Estimated by a model fitted to DFT

rutile O2Ti, substitutional Ge on the Ti site adjacent to substitutional F on the O site by estimated HSE06 hybrid DFT → binding energy (positive if they attract) (between neutral defects) -0.01 eV
ordered ferroelectric Hf0.5Zr0.5O2, interstitial Fe diffusion, charge state 0 by estimated HSE06 hybrid DFT → migration barrier 1.45 eV
Au, diffusion of the Ta_Au-V_Au complex by estimated r2SCAN meta-GGA → migration barrier 1.05 eV
4H-CSi, diffusion of the Ti_Si-V_Si complex, charge state +1 by ML-r2SCAN meta-GGA → migration barrier 5.56 eV
2H-Se2W, interstitial Be atom adjacent to substitutional S on the Se site by ML-estimated HSE06 hybrid DFT (remark: shallow levels aren't counted) → transition level below conduction band (+1/0) 0.3 eV
monoclinic indium gallium zinc oxide InGaZnO4 [P2/m], substitutional Nb on the In site adjacent to substitutional Al on the In site, alloy with ordered site occupancy by ML-estimated HSE06 hybrid DFT → binding energy (positive if they attract) (between neutral defects) 0.08 eV
zinc-blende ZnSe [F-43m], C on Se's site next to Mg on Zn's site by surrogate HSE06 hybrid DFT (remark: shallow levels aren't counted) → transition level above valence band (0/-1) 0.62 eV
monoclinic HfO2 [P21/c], vacancy of O next to interstitial Be by ML-HSE06 hybrid DFT (remark: shallow levels aren't counted) → transition level above valence band (+2/0) 4.48 eV
α-Al2O3 [R-3c], Te on O's site next to a vacancy of Al by ML-HSE06 hybrid DFT (remark: shallow levels aren't counted) → transition level above valence band (-1/-2) 3.33 eV
zinc-blende GaAs [F-43m], F on As's site next to interstitial Ni by ML-predicted HSE06 hybrid DFT → binding energy (positive if they attract) (between neutral defects) 0.79 eV
ZrSiO4 [I41/amd], Mg on Zr's site next to Zn on Si's site by ML-HSE06 hybrid DFT → binding energy (positive if they attract) (Fermi level at mid-gap) -1.35 eV
m-O2Zr, substitutional Ga on the Zr site adjacent to substitutional C on the Zr site by estimated HSE06 hybrid DFT → binding energy (positive if they attract) (between neutral defects) 0.97 eV
rhombohedral LiO3Ta, interstitial H diffusion, charge state -1 by ML-predicted HSE06 hybrid DFT → migration barrier 0.72 eV
gallium antimonide GaSb, substitutional Zn on the Ga site adjacent to substitutional O on the Sb site by ML-estimated HSE06 hybrid DFT → binding energy (positive if they attract) (O_Sb(+1) + Zn_Ga(-1) → O_Sb–Zn_Ga(0)) 0.65 eV
α-quartz O2Si, interstitial Li atom adjacent to substitutional As on the Si site by surrogate HSE06 hybrid DFT → binding energy (positive if they attract) (As_Si(-1) + Li_i(-1) → As_Si–Li_i(-2)) 0.74 eV
indium phosphide InP, substitutional Na on the In site adjacent to substitutional F on the P site by surrogate HSE06 hybrid DFT → binding energy (positive if they attract) (F_P(+2) + Na_In(-2) → F_P–Na_In(0)) 2.3 eV